compound, space group, system, theory, result
monoclinic BaIrNbO6, "C2, No. 5", -, ML-DFT-r2SCAN, predicted band gap 0.56 eV
cubic Dy3InC, "Pm-3m, No. 221", (110) face, ML-DFT-r2SCAN, work function 2.29 eV